Calculated results with some random noise added

- SnO (P4/nmm), Sb_int, q = -1, tetragonal: approximate HSE06 migration barrier (within the (0 0 1) plane) 0.59 eV
- AlAs (F-43m), 0 state of diffusing N interstitials, zinc-blende, unpaired electrons: 1: approximate r2SCAN migration barrier (in all three dimensions) 1.58 eV
- HfO2 (P21/c), Ta_Hf-V_Hf pair carrying total charge -3, monoclinic: approximate r2SCAN long-range migration barrier (along [0 0 1]) 3.67 eV
- α-Al2O3, Mg_Al-V_Al pair in charge state -4: approximate r2SCAN (remark: 1 of the search's elastic bands or relaxations gave no result, which could hide a lower path; The guest and the vacancy have formal charges of one sign, so they may repel, and be kept together only by the definition) migration energy (within the (0 0 1) plane) 2.33 eV
- hafnon, HfSiO4, +2 state of Pd on interstitial sites: approximate HSE06 long-range migration barrier (along [0 0 1]) 0.36 eV
- TiO2, Li in interstitial configuration, q = +1, anatase: approximate HSE06 energy barrier for diffusion (excluding formation) (in all three dimensions) 0.64 eV
- rutile GeO2, B interstitial [+3]: approximate r2SCAN long-range migration barrier (along [0 0 1]) 1.11 eV
- SiGe, interstitial Ca atom [+2], ordered zinc-blende: approximate HSE06 energy barrier for diffusion (excluding formation) (in all three dimensions) 1.3 eV
- Cu2O (Pn-3m), Br atom at an interstitial site with charge +1, cuprite: approximate r2SCAN (remark: The lowest form's or the saddle's largest moves, in the smaller cell and then in HSE06, add up to over 0.8 Å, so HSE06's value is less sure; At the lowest form the closed shell isn't the lowest electronic state; In r2SCAN, at the lowest form, the triplet lies only +0.01 eV from the closed shell before it relaxes, and no path was calculated in it) energy barrier for diffusion (excluding formation) (in all three dimensions) 0.37 eV
- fcc Ag, Si_Ag with a neighbouring V_Ag: approximate r2SCAN energy barrier for diffusion (excluding formation) (in all three dimensions) 0.24 eV
- 4H-SiC (P63mc), vanadium diffusing interstitially, neutral charge state, unpaired electrons: 1: approximate HSE06 hybrid DFT (remark: The lowest form's or the saddle's largest moves, in the smaller cell and then in HSE06, add up to over 0.8 Å, so HSE06's value is less sure) migration energy barrier Em parallel to the (0 0 1) plane 3.13 eV
- Ge (Fd-3m), mobile interstitial Ni with charge 0, diamond-cubic: approximate HSE06 hopping barrier for long-range diffusion (in all three dimensions) 0.61 eV